Estimated by a model fitted to DFT

Q: What does ML-estimated r²SCAN+rVV10 give for L21 Co₂FeAl (110) grown on rhombohedral NiS (022̄1)?
A: The work of separation is 2.73 J/m².

Task: estimate the ML-estimated r²SCAN+rVV10 result for cubic LiCl (100) grown on monoclinic HfZrO₄ (001) [ferroelectric hafnia (100)].
Answer: work of separation 1.1 J/m²

Task: estimate the ML-estimated r²SCAN+rVV10 result for fcc Ac (110) grown on tetragonal TaMoN (001).
Answer: work of separation 1.56 J/m²

Q: What does ML-estimated r²SCAN+rVV10 give for a Tl (0001)/B-terminated MgB₂ (0001) stack (remark: this method has passed no lab check, and failed one on pairs that react)?
A: The work of separation is 1.94 J/m².

Task: estimate the ML-estimated r²SCAN+rVV10 result for Fm-3m YSe(100) on R-3m NaRhO2(0001) (remark: this method failed a lab check: work of separation).
Answer: work of separation 0.36 J/m²

Q: What does ML-estimated r²SCAN+rVV10 give for Ia-3 La2O3(110) on P21/c LaTaO4(100)?
A: The work of separation is 2.06 J/m².

Task: estimate the ML-estimated r²SCAN+rVV10 result for P6/mmm HfB2(0001) on R-3m SrSn2As2(0001).
Answer: work of separation 1.93 J/m²

Q: What does ML-estimated r²SCAN+rVV10 give for Pnma Ir2Si(100) on F-43m GaAs(100) (remark: this method failed a lab check: work of separation)?
A: The work of separation is 2.9 J/m².

Q: What does ML-estimated r²SCAN+rVV10 give for trigonal Sm₂O₂Se (011̄1) grown on rock-salt LiF (100)?
A: The work of separation is 0.49 J/m².

Q: What does ML-estimated r²SCAN+rVV10 give for CsCl-type NdCd (100) grown on half-Heusler DyNiSb (100) (remark: this method failed a lab check: work of separation)?
A: The work of separation is 2.47 J/m².

Task: estimate the ML-estimated r²SCAN+rVV10 result for Im-3m Ir3Ge7(100) on Fm-3m ThSe(100).
Answer: work of separation 1.9 J/m²

Task: estimate the ML-estimated r²SCAN+rVV10 result for Pm-3m ZrRh3(111) on Fm-3m KH(100) (remark: this method failed a lab check: work of separation).
Answer: work of separation 1.22 J/m²

Q: What does ML-estimated r²SCAN+rVV10 give for orthorhombic CsS (011) grown on rhombohedral InF₃ (011̄2)?
A: The work of separation is 0.57 J/m².

Task: estimate the ML-estimated r²SCAN+rVV10 result for C15 NdMg₂ (111) grown on bcc Na (110).
Answer: work of separation 0.92 J/m²

Task: estimate the ML-estimated r²SCAN+rVV10 result for trigonal Sc₂C (0001) grown on tetragonal Sn (100).
Answer: work of separation 2.89 J/m²

Q: What does ML-estimated r²SCAN+rVV10 give for B2 TiRe (110) grown on fcc Pt (110)?
A: The work of separation is 5.55 J/m².